Surrogate-model predictions

| formula | space group | system | theory | remark | result |
|---|---|---|---|---|---|
| hexagonal La2O3 | P-3m1 | vacancy of La next to interstitial Co | ML-HSE | shallow levels aren't counted | (-2/-3) thermodynamic transition level above the valence band edge 4.56 eV |
| hafnia (HfO2) | Pca2_1, no. 29 | Mg_Hf–S_O center | surrogate HSE | shallow levels aren't counted | (+2/0) thermodynamic transition level above the valence band edge 2.15 eV |
| monoclinic ZrO2 | P21/c | Ga on Zr's site next to interstitial O | ML-estimated HSE | shallow levels aren't counted | (+2/+1) thermodynamic transition level above the valence band edge 0.54 eV |
| 3C-SiC | F-43m | B on Si's site next to Re on Si's site | ML-predicted HSE | shallow levels aren't counted | (+1/0) thermodynamic transition level above the valence band edge 1.44 eV |
| h-BN | P63/mmc | N on B's site next to Si on N's site | ML-estimated HSE | shallow levels aren't counted | (+3/+2) thermodynamic transition level above the valence band edge 0.01 eV |
| ordered Hf0.5Zr0.5O2 | Pc, no. 7 | C_O–Li_Hf center, modeled as an ordered alloy | surrogate HSE | shallow levels aren't counted | (+5/+3) thermodynamic transition level above the valence band edge 1.11 eV |
| anatase titania | - | Cl_O–Y_Ti center | ML-HSE | shallow levels aren't counted | (+6/+2) thermodynamic transition level above the valence band edge 0.85 eV |
| sinoite (disilicon dinitride oxide) | - | B_Si–Y_Si center | surrogate HSE | shallow levels aren't counted | (+1/0) thermodynamic transition level above the valence band edge 0.52 eV |